Machine-learning estimates, not calculations

According to estimated r2SCAN+rVV10, Pnma Ru2Si(100) on R-3c Ni3C(11-23) has an ideal work of separation of 4.46 J/m².

According to estimated r2SCAN+rVV10, Mo₃Si(111) grown on BaF₂(111) (remark: this method failed a lab check: work of separation) has an ideal work of separation of 0.84 J/m².

At the estimated r2SCAN+rVV10 level, Na₃Sb(0001) grown on CdBr₂(0001) [4H polytype] shows an ideal work of separation of 0.31 J/m².

At the estimated r2SCAN+rVV10 level, I41/amd Sn(100) on Pnma CoB(210) shows an ideal work of separation of 1.98 J/m².

At the estimated r2SCAN+rVV10 level, Ir₃Ge₇(100) grown on TaMoN(001) shows an ideal work of separation of 1.73 J/m².

At the estimated r2SCAN+rVV10 level, Ca(111) on LaB6(111) (calcium hexaboride structure) (remark: this method has passed no lab check, and failed one on pairs that react) shows an ideal work of separation of 1.63 J/m².

According to estimated r2SCAN+rVV10, NbSb₂(001) grown on V₃Sn(100) has an ideal work of separation of 3.33 J/m².

According to estimated r2SCAN+rVV10, Rb₂TeCl₆(100) grown on Sr₄As₂O(001) has an ideal work of separation of 0.28 J/m².